Estimates for ideal, clean interfaces

estimated r2SCAN+rVV10 run on Fm-3m Ir2P(111) on Fm-3m Li2S(110) (remark: this method failed a lab check: work of separation) finished: ideal work of separation = 1.18 J m-2
estimated r2SCAN+rVV10 run on film of tin (100) on yttrium orthovanadate (110) (remark: this method failed a lab check: a work of adhesion's change between two substrates) finished: ideal work of separation = 0.44 J m-2
estimated r2SCAN+rVV10 run on bcc potassium (110)/monoclinic CuAl (11-2) interface finished: ideal work of separation = 0.97 J m-2
estimated r2SCAN+rVV10 run on rhombohedral nickel carbide (11-23)/tetragonal pentaniobium trisilicide (101) interface finished: ideal work of separation = 4.23 J m-2
estimated r2SCAN+rVV10 run on α-Ti3SiC2 (0001)/cubic LuRh2 (110) interface finished: ideal work of separation = 5.24 J m-2
estimated r2SCAN+rVV10 run on Heusler Co2MnSn (100)/hexagonal thulium (0001) interface finished: ideal work of separation = 4.29 J m-2
estimated r2SCAN+rVV10 run on film of sodium (110) on divanadium carbide (110) (remark: this method has passed no lab check, and failed one on pairs that react) finished: ideal work of separation = 1.26 J m-2
estimated r2SCAN+rVV10 run on hexagonal technetium (0001)/cubic ruthenium disulfide (100) interface (remark: this method failed a lab check: work of separation) finished: ideal work of separation = 2.76 J m-2
estimated r2SCAN+rVV10 run on tetragonal Ti5Te4 (110)/hexagonal tungsten diselenide (0001) interface (remark: this method failed a lab check: work of separation) finished: ideal work of separation = 0.3 J m-2
estimated r2SCAN+rVV10 run on F-43m CdS(100) on P42/nmc ZrO2(001) finished: ideal work of separation = 0.55 J m-2
estimated r2SCAN+rVV10 run on L12 VRh3 (100)/cubic strontium titanate (110) interface (remark: this method failed a lab check: work of separation) finished: ideal work of separation = 2.07 J m-2
estimated r2SCAN+rVV10 run on β′-NbRu (101)/tetragonal NbPd3 (101) interface finished: ideal work of separation = 4.99 J m-2
estimated r2SCAN+rVV10 run on monoclinic Hf2Te (100)/cubic yttrium dihydride (110) interface finished: ideal work of separation = 1.48 J m-2
estimated r2SCAN+rVV10 run on C2/m Pt3Si(110) on Pm-3n V3Sb(110) finished: ideal work of separation = 5.33 J m-2
estimated r2SCAN+rVV10 run on Fm-3m YSe(100) on Fm-3m Ag(111) finished: ideal work of separation = 1.24 J m-2
estimated r2SCAN+rVV10 run on fcc platinum (111)/cubic V3Ge (110) interface finished: ideal work of separation = 6 J m-2